Learned estimates of DFT results for real and hypothetical materials

| Crystal | Symmetry | Functional | Intensity reflection coefficient at 633 nm [%] |
|---|---|---|---|
| YScPt₂Ga₂ | No. 164 | ML-r²SCAN | 48.8 |